| Crystal | Space group | Functional | Bulk modulus of elasticity [GPa] |
|---|---|---|---|
| Bi6MnTe10 | R-3m | ML-r2SCAN+rVV10 | 30 |
| Y$_5$Mg$_{12}$SiC | Pm$\bar{3}$m | ML-DFT-r2SCAN | 49 |